Task: estimate the ML model of a dielectric-dependent hybrid + spin-orbit coupling result for Sr0.5Ca0.5SnO3/NaNb0.5Sb0.5O3 on SrSnO3(001) (remark: this method failed a lab check).
Answer: ΔEv (Sr₀.₅Ca₀.₅SnO₃ relative to NaNb₀.₅Sb₀.₅O₃) -0.36 eV

Task: estimate the ML-r2SCAN+rVV10 result for Tl21Zn25Pb14 (C2/m).
Answer: shear modulus G 11.5 GPa

Task: estimate the ML-r2SCAN+rVV10 result for a-Ti₉Ge₂₄As₅₆Se₁₁ (at.%) (remark: a learned potential made the glass).
Answer: dens. 4.83 g/cm³

Q: What does ML-r2SCAN+rVV10 give for monoclinic BrCuTe₂ (No. 13)?
A: The estimated energy gap is 0.54 eV.